{"compound": "HfMn4SnO8", "space_group": "R3, No. 146", "system": "temperature: 300 K", "method": "ML-r²SCAN+U", "κ_lat without phonon-isotope scattering [W/m·K]": 5}
{"compound": "Na3CeU2N6", "space_group": "C2/m", "system": "at 300 K", "method": "ML-r²SCAN", "κ_lat without phonon-isotope scattering [W/m·K]": 6}
{"compound": "BaZnMo2O8", "space_group": "P2_1/c, No. 14", "system": "temperature: 300 K", "method": "ML-r²SCAN", "κ_lat without phonon-isotope scattering [W/m·K]": 0.8}
{"compound": "TaNbO4", "space_group": "R-3m", "system": "at 300 K", "method": "ML-r²SCAN", "κ_lat without phonon-isotope scattering [W/m·K]": 15}
{"compound": "MnSnF4", "space_group": "I4_1md, No. 109", "system": "temperature: 300 K", "method": "ML-r²SCAN+U", "κ_lat without phonon-isotope scattering [W/m·K]": 1.5}
{"compound": "ZnGa2Se4", "space_group": "P-42m, No. 111", "system": "temperature: 300 K", "method": "ML-r²SCAN+rVV10", "κ_lat without phonon-isotope scattering [W/m·K]": 11}
{"compound": "CuAl4As3TeSe", "space_group": "Imm2, No. 44", "system": "temperature: 300", "method": "ML-r²SCAN", "directionally averaged lattice thermal conductivity κl at 300 K for a monoisotopic composition (Peierls–Boltzmann equation, r2SCAN) [W/m·K]": 13}
{"compound": "Be8GeSi2As2Se7", "space_group": "Pmn21", "system": "at 300 K", "method": "ML-r²SCAN+rVV10", "κ_lat without phonon-isotope scattering [W/m·K]": 78}